{"formula": "Mn2CuRuO6", "sg": "I4/m", "xc": "ML-r2SCAN", "modulus of rigidity (G) [GPa]": 61}
{"formula": "Sr2Ca7Sc2Sn4O16", "sg": "I4/mmm", "xc": "ML-r2SCAN", "modulus of rigidity (G) [GPa]": 52}
{"formula": "Li3ReGeO7", "sg": "Pmmm", "xc": "ML-r²SCAN+rVV10", "modulus of rigidity (G) [GPa]": 54}
{"formula": "La4Zn3Ag", "sg": "I-4", "xc": "ML-r2SCAN", "modulus of rigidity (G) [GPa]": 16}
{"formula": "RuAu3P3", "sg": "P1", "xc": "ML-r²SCAN+rVV10", "modulus of rigidity (G) [GPa]": 41}
{"formula": "Lu3As21P8", "sg": "Amm2", "xc": "ML-PBEsol", "modulus of rigidity (G) [GPa]": 25}
{"formula": "Ca4NiAs3O12", "sg": "R3", "xc": "ML-r²SCAN+U", "modulus of rigidity (G) [GPa]": 32}
{"formula": "BaSrAl6Ge6", "sg": "R-3", "xc": "ML-r2SCAN", "modulus of rigidity (G) [GPa]": 38}